Calculated results with some random noise added

{"compound": "corundum (Al2O3)", "system": "Ca–H complex (Ca_Al–H_i)", "method": "approximate HSE", "binding energy (positive if they attract) (Fermi level at the valence band's top) [eV]": 0.04}
{"compound": "ferroelectric orthorhombic HfO2", "system": "Al–Y complex (Al_Hf–Y_Hf)", "method": "approximate HSE", "remark": "the host may rearrange around Al_Hf–Y_Hf(+2); the host may rearrange around Al_Hf(+1); the host may rearrange around Y_Hf(+1)", "binding energy (positive if they attract) (Fermi level at the host's own trapped hole's level) [eV]": 1.34}
{"compound": "GaN", "system": "Cd–Mn complex (Cd_Ga–Mn_Ga)", "method": "approximate HSE", "binding energy (positive if they attract) (Fermi level at the valence band's top) [eV]": 0.86}